Estimates from a network trained on simulations for real and hypothetical materials (not simulated directly):

When the neutral oxygen vacancy in KNaMnAs2O6 (space group P21) (oxygen-rich environment) is calculated with ML-r2SCAN+U, the ΔEf is 2.74 eV. When the neutral magnesium vacancy in PrMg2 (space group Fd-3m) (magnesium-rich environment) is calculated with ML-DFT (r2SCAN), the ΔEf is 1.40 eV. We ran ML-DFT (r2SCAN) on the neutral sulfur vacancy in Rb2TeS4 (space group P21/c) (sulfur-rich environment) and found that its ΔEf is 0.31 eV. We ran ML-r2SCAN+rVV10 on the neutral oxygen vacancy in AlGaO3 (space group R-3c) (oxygen-rich environment) and found that its ΔEf is 6.07 eV. We ran ML-DFT (r2SCAN) on the neutral nickel vacancy in Sr4NiO5 (space group R-3m) (nickel-rich environment) and found that its ΔEf is 2.77 eV. We ran ML-DFT (r2SCAN) on the neutral oxygen vacancy in BaIO2 (space group Cmcm) (oxygen-rich environment) and found that its ΔEf is 1.35 eV. We ran ML-DFT (r2SCAN) on the neutral iridium vacancy in Zr5Co5NiIr (space group P-62m) (iridium-rich environment) and found that its ΔEf is 2.91 eV. When the neutral indium vacancy in Y2InS (space group R-3m) (indium-rich environment) is calculated with ML-r2SCAN+rVV10, the ΔEf is 2.18 eV.